1. ZnGeO3 (zinc metagermanate) (space group R-3, No. 148), substitutional F impurity at the O site (F_O): ML-HSE06 (remark: further charges may be stable) trap level Et − Ev (+/0) 4.45 eV
2. Hf3IrN (space group Cmcm, No. 63), (0 4 1) surface: ML-r2SCAN surface energy 2.21 J m-2